Estimated by a model fitted to DFT

Calculations on L10 MnPt(110)/trigonal CaMg2Bi2(10-11) with ML-r2SCAN+rVV10 (remark: this method failed a lab check: work of separation) yield an interfacial work of separation of 1.6 J m-2.

Calculations on trigonal Ti2O(0001)/trigonal SrZn2P2(0001) with ML-r2SCAN+rVV10 (remark: this method failed a lab check: work of separation) yield an interfacial work of separation of 2.8 J m-2.

Calculations on monoclinic BiSe2(100)/tetragonal Ba2ZnN2(001) with ML-r2SCAN+rVV10 yield an interfacial work of separation of 1.1 J m-2.

Calculations on hexagonal Pt2B(10-10)/orthorhombic LaYO3(110) with ML-r2SCAN+rVV10 (remark: this method failed a lab check: work of separation) yield an interfacial work of separation of 1.6 J m-2.

With ML-r2SCAN+rVV10, we obtain for Cmc21 Ge2ON2(100) on P63mc GaN(11-20) an interfacial work of separation of 2.2 J m-2.

With ML-r2SCAN+rVV10, we obtain for cubic CdTe(100)/PbFCl-type LaSF(001) an interfacial work of separation of 0.3 J m-2.

With ML-r2SCAN+rVV10, we obtain for Pu2C3-type Y2C3(100)/cubic TmAu(100) an interfacial work of separation of 2.7 J m-2.

With ML-r2SCAN+rVV10, we obtain for rhombohedral Zr3O(11-23)/face-centered cubic Ag(111) an interfacial work of separation of 2.7 J m-2.

With ML-r2SCAN+rVV10, we obtain for fcc Pd(110)/cubic LaZn(110) an interfacial work of separation of 4.2 J m-2.

Calculations on Sc(0001) on Ta2Si(101) (CuAl2 structure) with ML-r2SCAN+rVV10 (remark: this method has passed no lab check, and failed one on pairs that react) yield an interfacial work of separation of 3.5 J m-2.

Calculations on cubic ScSb(100)/anti-Ruddlesden–Popper Ca4Bi2O(001) with ML-r2SCAN+rVV10 (remark: this method failed a lab check: work of separation) yield an interfacial work of separation of 0.6 J m-2.

With ML-r2SCAN+rVV10, we obtain for the C40-structured NbSi2(0001)–Ce(001) interface (remark: this method has passed no lab check, and failed one on pairs that react) an interfacial work of separation of 3 J m-2.

With ML-r2SCAN+rVV10, we obtain for monoclinic CuAl(001)/cubic V3Ge(110) an interfacial work of separation of 4.3 J m-2.

Calculations on Fm-3m NiSi2(111) on Pm-3m YMg(110) with ML-r2SCAN+rVV10 yield an interfacial work of separation of 2.7 J m-2.

With ML-r2SCAN+rVV10, we obtain for hexagonal MoC(10-10)/hexagonal Nb3S4(10-10) an interfacial work of separation of 2.2 J m-2.

With ML-r2SCAN+rVV10, we obtain for tetragonal K2MgH4(001)/hexagonal PrBr3(10-10) an interfacial work of separation of 0.2 J m-2.

Calculations on P4/mmm TiAl(001) on P312 SrGeTeO6(11-20) with ML-r2SCAN+rVV10 (remark: this method failed a lab check: work of separation) yield an interfacial work of separation of 5.2 J m-2.

Calculations on monoclinic Ca3V2O8(201)/rhombohedral Ga2O3(01-12) with ML-r2SCAN+rVV10 yield an interfacial work of separation of 1.2 J m-2.

Calculations on P63/mmc Co(10-10) on P6/mmm BaAg5(0001) with ML-r2SCAN+rVV10 yield an interfacial work of separation of 2.3 J m-2.

With ML-r2SCAN+rVV10, we obtain for Fm-3m Al(110) on Pnma BaCu2Se2(001) (remark: this method failed a lab check: work of separation) an interfacial work of separation of 1.7 J m-2.

With ML-r2SCAN+rVV10, we obtain for half-Heusler LiAlSi(100)/orthorhombic BaPbO3(100) an interfacial work of separation of 3.5 J m-2.

With ML-r2SCAN+rVV10, we obtain for cubic TiRu(110)/TaN(10-10) [P-6m2] an interfacial work of separation of 3.6 J m-2.

With ML-r2SCAN+rVV10, we obtain for Fm-3m Ag(110) on I4/mcm W5Si3(110) an interfacial work of separation of 2.5 J m-2.

With ML-r2SCAN+rVV10, we obtain for tetragonal HfH2(112)/cubic TiW(100) [bcc (100)] an interfacial work of separation of 3.7 J m-2.

Calculations on fcc Au(111)/hexagonal NbSi2(10-10) with ML-r2SCAN+rVV10 yield an interfacial work of separation of 2.6 J m-2.

Calculations on fcc Cu(111)/cubic ScPdSb(110) with ML-r2SCAN+rVV10 (remark: this method failed a lab check: work of separation) yield an interfacial work of separation of 2.4 J m-2.

Calculations on pyrite-type CuS2(100)/half-Heusler NbFeSb(100) with ML-r2SCAN+rVV10 (remark: this method failed a lab check: work of separation) yield an interfacial work of separation of 2.6 J m-2.

With ML-r2SCAN+rVV10, we obtain for tetragonal CaMoO4(112)/rhombohedral ZnCO3(10-14) an interfacial work of separation of 0.6 J m-2.

With ML-r2SCAN+rVV10, we obtain for cubic MgPd(110)/TaN(10-10) [P-6m2] an interfacial work of separation of 1.8 J m-2.

With ML-r2SCAN+rVV10, we obtain for Pm-3m MgAg(110) on P-1 Mg2V2O7(010) (remark: this method failed a lab check: work of separation) an interfacial work of separation of 1 J m-2.

With ML-r2SCAN+rVV10, we obtain for CsCl-type TmTl(110)/orthorhombic SiSe2(110) (remark: this method failed a lab check: work of separation) an interfacial work of separation of 1 J m-2.

Calculations on hexagonal Ru(10-10)/tetragonal CuGaSe2(101) with ML-r2SCAN+rVV10 (remark: this method failed a lab check: work of separation) yield an interfacial work of separation of 2.5 J m-2.